Estimates for ideal, clean interfaces

crystal & theory & remark & ideal work of separation [J/m^2] \\
\hline
trigonal PtSe$_{2}$(0001)/orthorhombic Fe$_{3}$Al$_{2}$Si$_{4}$(010) interface & estimated r2SCAN+rVV10 & - & 1.15 \\
tetragonal MoO$_{2}$(001)/tetragonal K$_{2}$HgO$_{2}$(001) interface & estimated r2SCAN+rVV10 & this method failed a lab check: work of separation & 0.79 \\
Pm-3m LuMg(110) on P-3m1 TiTe2(0001) & estimated r2SCAN+rVV10 & - & 1.61 \\
L12 ScRh$_{3}$(110)/α-V$_{3}$S(110) interface & estimated r2SCAN+rVV10 & - & 4.04 \\
hexagonal perovskite Ba$_{5}$Ta$_{4}$O$_{15}$(0001)/trigonal MgCl$_{2}$(0001) interface & estimated r2SCAN+rVV10 & - & 0.26 \\
rhombohedral Bi$_{3}$Se$_{4}$(0001)/hexagonal BaAgP(0001) interface & estimated r2SCAN+rVV10 & this method failed a lab check: work of separation & 0.69 \\
orthorhombic SrRuO$_{3}$(010)/tetragonal MoO$_{2}$(001) interface & estimated r2SCAN+rVV10 & - & 1.8 \\
hexagonal NbN(10$\bar{1}$0)/tetragonal TaAs(103) interface & estimated r2SCAN+rVV10 & - & 1.06 \\
Fm-3m Ir(110) on R-3m CdCN2(11-20) & estimated r2SCAN+rVV10 & this method failed a lab check: work of separation & 1.77 \\
fcc Pb(100)/hexagonal TaSi$_{2}$(0001) interface & estimated r2SCAN+rVV10 & - & 1.61 \\
R-3c NdAlO3(01-12) on I-4 Cu2ZnSnS4(100) & estimated r2SCAN+rVV10 & - & 1.12 \\
Re(0001)/ScN(001) interface & estimated r2SCAN+rVV10 & this method failed its lab check & 2.06 \\
tetragonal Ta$_{5}$Si$_{3}$(110)/hexagonal Pd$_{2}$Si(11$\bar{2}$1) interface & estimated r2SCAN+rVV10 & - & 3.91 \\
cubic FeNi$_{3}$(110)/tetragonal Nb$_{5}$Si$_{3}$(110) interface & estimated r2SCAN+rVV10 & - & 4.34 \\
hexagonal Ti$_{2}$AlC(0001)/A15 Cr$_{3}$Si(100) interface & estimated r2SCAN+rVV10 & - & 4.75 \\
Fm-3m ZrN(100) on C2/c GdNbO4(110) & estimated r2SCAN+rVV10 & this method failed a lab check: work of separation & 1.37 \\
ferroelectric orthorhombic HfO$_{2}$(100)/trigonal CaSb$_{2}$O$_{6}$(10$\bar{1}$2) interface & estimated r2SCAN+rVV10 & - & 2.38 \\
hexagonal Ta$_{2}$AlC(0001)/AlB2-type YSi$_{2}$(11$\bar{2}$0) interface & estimated r2SCAN+rVV10 & - & 3.49 \\
P-31c Ti3O(0001) on R-3m B13C2(01-12) & estimated r2SCAN+rVV10 & - & 6.5 \\
cubic CsPbCl$_{3}$(100)/cubic AlAs(100) interface & estimated r2SCAN+rVV10 & - & 1.16 \\
rhombohedral Sb(0001)/B2 YAg(110) interface & estimated r2SCAN+rVV10 & - & 1.42 \\
monoclinic NbAs$_{2}$(10$\bar{1}$)/anti-ThCr2Si2-type La$_{2}$BiO$_{2}$(103) interface & estimated r2SCAN+rVV10 & - & 1 \\
cubic Mo$_{3}$Si(100)/fcc Pd(100) interface & estimated r2SCAN+rVV10 & - & 4.86 \\
P63/mmc Cr2AlC(0001) on P6422 TaSi2(10-10) & estimated r2SCAN+rVV10 & - & 4.35 \\